Estimates from a network trained on simulations for possibly hypothetical materials (not calculations)

In$_{8}$AuLa$_{2}$ (P4/mmm, No. 123)
functional: ML-r²SCAN
average interband ε₂ between 800 and 2500 nm: 51.5